Machine-learning estimates, not calculations

| Compound | Theory | Work of separation W$_{sep}$ [J m⁻²] |
|---|---|---|
| Ga(100)/LaRh(001) | surrogate r2SCAN+rVV10 | 2.39 |
| NaYS$_2$(0001)/La$_2$O$_2$S(0001) | surrogate r2SCAN+rVV10 | 0.6 |